# Values estimated by a neural network for known or invented materials

Sn4Ni2Ir (No. 12) / ML-DFT (r2SCAN) / formation energy E_f calculated with spin–orbit coupling (SOC) -0.19 eV atom⁻¹